Approximate values from a learned model.

According to ML-HSE06 + spin-orbit coupling, the junction between ZnTe0.4375Se0.5625 and Al0.875In0.125P, coherently strained to (001)-oriented GaAs (remark: this method failed a lab check) has a hole barrier from the first layer into the second of 0.60 eV. At the ML-HSE06 + spin-orbit coupling level, AlAs/In0.5625Ga0.4375As0.375P0.625 on GaAs(001) (remark: this method failed a lab check) shows a hole barrier from the first layer into the second of -0.39 eV. At the ML-HSE06 + spin-orbit coupling level, In0.1875Ga0.8125As0.6875Sb0.3125/Al0.25Ga0.75As0.875Sb0.125 on InP(001) (remark: this method failed a lab check) shows a hole barrier from the first layer into the second of 0.18 eV. At the ML-HSE06 + spin-orbit coupling level, GaSb/GaAs0.3125Sb0.6875 on InAs(110) (remark: this method failed a lab check) shows a hole barrier from the first layer into the second of 0.10 eV. At the ML-HSE06 + spin-orbit coupling level, the junction between Sn0.09375Si0.90625 and Ge0.84375Si0.15625, coherently strained to (110)-oriented Si0.25Ge0.75 (remark: this method failed a lab check) shows a hole barrier from the first layer into the second of -0.39 eV. At the ML-HSE06 + spin-orbit coupling level, the junction between In0.75Al0.25As0.25P0.75 and GaAs, coherently strained to (110)-oriented GaAs0.6P0.4 (remark: this method failed a lab check) shows a hole barrier from the first layer into the second of -0.27 eV. At the ML-HSE06 + spin-orbit coupling level, the junction between In0.75Ga0.25As0.375P0.625 and MgSe, coherently strained to (001)-oriented InP (remark: this method failed a lab check) shows a hole barrier from the first layer into the second of 1.57 eV. According to ML-HSE06 + spin-orbit coupling, the junction between Ga0.8125Al0.1875Sb and Ga0.3125In0.6875P, coherently strained to (001)-oriented AlSb (remark: this method failed a lab check) has a hole barrier from the first layer into the second of 0.54 eV. At the ML-HSE06 + spin-orbit coupling level, InAs0.75P0.25/Al0.4375Ga0.5625As0.25Sb0.75 on InP(001) (remark: this method failed a lab check) shows a hole barrier from the first layer into the second of -0.46 eV. At the ML-HSE06 + spin-orbit coupling level, In0.4375Al0.5625As/In0.125Al0.125Ga0.75P on Al0.125Ga0.875P(001) (remark: this method failed a lab check) shows a hole barrier from the first layer into the second of 0.57 eV. At the ML-HSE06 + spin-orbit coupling level, the junction between Mg0.5Zn0.5S and Ga0.5625In0.4375P, coherently strained to (001)-oriented GaAs (remark: this method failed a lab check) shows a hole barrier from the first layer into the second of -1.48 eV. According to ML-HSE06 + spin-orbit coupling, the junction between Sn0.125Ge0.875 and Si0.21875Ge0.75Sn0.03125, coherently strained to (110)-oriented Ge (remark: this method failed a lab check) has a hole barrier from the first layer into the second of 0.39 eV. According to ML-HSE06 + spin-orbit coupling, the junction between In0.75Al0.1875Ga0.0625As and Al0.4375Ga0.5625P0.5625Sb0.4375, coherently strained to (001)-oriented In0.6875Al0.3125P (remark: this method failed a lab check) has a hole barrier from the first layer into the second of 0.00 eV. At the ML-HSE06 + spin-orbit coupling level, the junction between In0.75Ga0.25As0.6875P0.3125 and Ge, coherently strained to (110)-oriented GaAs (remark: this method failed a lab check) shows a hole barrier from the first layer into the second of -0.40 eV. According to ML-HSE06 + spin-orbit coupling, the junction between Zn0.625Mg0.375S0.125Te0.875 and Al0.5625Ga0.4375As0.375Sb0.625, coherently strained to (001)-oriented InP (remark: this method failed a lab check) has a hole barrier from the first layer into the second of -0.62 eV. According to ML-HSE06 + spin-orbit coupling, the junction between Ga0.25In0.75As and Zn0.375Cd0.0625Mg0.5625S0.4375Se0.5625, coherently strained to (001)-oriented AlAs0.75P0.25 (remark: this method failed a lab check) has a hole barrier from the first layer into the second of 1.81 eV. At the ML-HSE06 + spin-orbit coupling level, the junction between Ge and AlP, coherently strained to (001)-oriented GaAs (remark: this method failed a lab check) shows a hole barrier from the first layer into the second of 1.54 eV. According to ML-HSE06 + spin-orbit coupling, the junction between Ga0.8125In0.1875Sb and Ga0.75Al0.25Sb, coherently strained to (001)-oriented In0.125Ga0.875Sb (remark: this method failed a lab check) has a hole barrier from the first layer into the second of 0.13 eV. At the ML-HSE06 + spin-orbit coupling level, Al0.1875Ga0.8125As0.25Sb0.75/ZnS0.3125Te0.6875 on Ge(110) (remark: this method failed a lab check) shows a hole barrier from the first layer into the second of 0.97 eV. According to ML-HSE06 + spin-orbit coupling, the junction between InAs and Cd0.5Mg0.5S0.3125Se0.3125Te0.375, coherently strained to (001)-oriented InP (remark: this method failed a lab check) has a hole barrier from the first layer into the second of 0.73 eV. At the ML-HSE06 + spin-orbit coupling level, the junction between Ge and GaSb0.25As0.75, coherently strained to (001)-oriented InAs0.0625P0.9375 (remark: this method failed a lab check) shows a hole barrier from the first layer into the second of 0.37 eV. According to ML-HSE06 + spin-orbit coupling, the junction between Ga0.4375In0.5625As and Al0.1875Ga0.8125As0.3125P0.6875, coherently strained to (001)-oriented InP (remark: this method failed a lab check) has a hole barrier from the first layer into the second of 0.08 eV. At the ML-HSE06 + spin-orbit coupling level, the junction between Ga0.3125Al0.6875P and Zn0.5Hg0.5Se, coherently strained to (001)-oriented GaAs (remark: this method failed a lab check) shows a hole barrier from the first layer into the second of -0.27 eV. According to ML-HSE06 + spin-orbit coupling, In0.0625Ga0.9375P/GaAs0.25P0.75 on GaP(001) (remark: this method failed a lab check) has a hole barrier from the first layer into the second of -0.18 eV. At the ML-HSE06 + spin-orbit coupling level, the junction between Ga0.125Al0.875As and AlAs0.8125P0.0625Sb0.125, coherently strained to (001)-oriented GaAs (remark: this method failed a lab check) shows a hole barrier from the first layer into the second of -0.20 eV. According to ML-HSE06 + spin-orbit coupling, In0.875Ga0.125As/In0.125Al0.875As0.125Sb0.875 on GaSb(001) (remark: this method failed a lab check) has a hole barrier from the first layer into the second of -0.16 eV. At the ML-HSE06 + spin-orbit coupling level, In0.125Al0.75Ga0.125N/In0.1875Ga0.8125N on Al0.25Ga0.75N(0001) (remark: this method failed a lab check) shows a hole barrier from the first layer into the second of -0.62 eV. At the ML-HSE06 + spin-orbit coupling level, the junction between AlSb and GaSb0.8125As0.1875, coherently strained to (001)-oriented InP (remark: this method failed a lab check) shows a hole barrier from the first layer into the second of -0.30 eV. At the ML-HSE06 + spin-orbit coupling level, the junction between AlSb and InP, coherently strained to (001)-oriented InP (remark: this method failed a lab check) shows a hole barrier from the first layer into the second of 0.90 eV. At the ML-HSE06 + spin-orbit coupling level, the junction between Ga0.9375Al0.0625Sb and GaSb0.6875As0.3125, coherently strained to (001)-oriented GaAs0.25Sb0.75 (remark: this method failed a lab check) shows a hole barrier from the first layer into the second of 0.19 eV. According to ML-HSE06 + spin-orbit coupling, the junction between GaSb0.25As0.75 and Cd0.0625Mg0.9375S0.8125Se0.1875, coherently strained to (001)-oriented InP (remark: this method failed a lab check) has a hole barrier from the first layer into the second of 2.31 eV. At the ML-HSE06 + spin-orbit coupling level, the junction between MgSe0.5625S0.4375 and AlSb0.1875As0.8125, coherently strained to (001)-oriented InP (remark: this method failed a lab check) shows a hole barrier from the first layer into the second of -1.97 eV.